Machine-learning estimates, not calculations

| Formula | Space group | Case | Functional | Remark | Result |
|---|---|---|---|---|---|
| HZO | Pc, No. 7 | complex of boron replacing hafnium and iron in an interstitial position, ordered alloy structure | surrogate DFT-HSE06 | shallow levels aren't counted | (+/0) CTL above the VBM 2.94 eV |
| monoclinic HfO2 | P21/c | B on Hf's site next to interstitial Na | ML-DFT-HSE06 | shallow levels aren't counted | (2+/+) CTL above the VBM 0.36 eV |